crystal; space group; functional; elastic constant (C66) [GPa]
W₂Pd₁₅Al₃Mg₃; I4̄2m, No. 121; ML-r2SCAN; 85
CuBe2GaTe4; I-42m; ML-r²SCAN+rVV10; 45
CuPt₃Rh₂; P4/mmm, No. 123; ML-r2SCAN; 78
Ca₄As₂S; P4/m, No. 83; ML-r²SCAN+rVV10; 24
PtAuSr₂N; P2₁/m, No. 11; ML-r2SCAN; 20
Ga₂AuBaSi; I4mm, No. 107; ML-r2SCAN; 35
Zn₃Ru₃Pd₂; Pmmm, No. 47; ML-r2SCAN; 109
TiGa2Al3; P4/mmm; ML-r2SCAN; 60
Fe₂Se₃S; Pm, No. 6; ML-r²SCAN+rVV10; 116
TiCsBr₃; P1̄, No. 2; ML-r²SCAN+U+rVV10; 7
AuHgRbS₂; Pcca, No. 54; ML-r²SCAN+rVV10; 9
C10H13KO9; P-1; ML-r²SCAN+rVV10; 9